Every entry in this file is a machine-learned estimate of what the listed functional would return, not a calculated or measured result. Some random noise has been added.

Turning to the Si2V cluster in Ge, the ML-estimated HSE06 total neutral-cluster binding energy amounts to 0.3 eV.
With ML-estimated HSE06, the binding energy (cost of moving the two defects far apart, all species neutral) for Mo on a host lattice site in the first coordination shell of interstitial Ni in Ge is about 1.4 eV.
Modelling the complex formed when the H_i defect joins a complex of one vacancy and four Te on adjoining lattice sites in germanium (remark: all defects neutral) with ML-estimated HSE06, one finds that the stepwise interstitial binding energy is 1.3 eV.
Here the pair binding energy (energy of the isolated neutral defects minus that of the neutral pair) for the Zn_i defect and one Zn atom in an interstitial position on neighbouring sites in Ge is given by ML-estimated HSE06 as 1.32 eV.
The defect binding energy (pair and separate parts all uncharged, positive means bound) that ML-estimated HSE06 assigns to SiGe, ordered as zinc blende (the real alloy is random) with the Nb_Si substitutional defect sitting right next to Nb on the Ge sublattice is 0.6 eV.
Going by ML-estimated HSE06, the interstitial trapping energy (energy before capture minus energy after, neutral charge states throughout) for interstitial H bound to a complex of one vacancy and three Se on adjoining lattice sites in Ge (Fd-3m) should be about 2.4 eV.
The ML-estimated HSE06 prediction for the sequential binding energy (energy with which the preformed neutral cluster holds one further neutral interstitial) of Ge (Fd-3m) containing the Al_i defect attached to the dopant-decorated vacancy Ga3V is 4.0 eV.
Modelling SiGe, ordered as zinc blende (the real alloy is random) with the Zr_Ge substitutional defect sitting right next to the H_i defect with ML-estimated HSE06, one finds that the binding energy (energy released when two neutral defects form a neutral pair) is 1.97 eV.
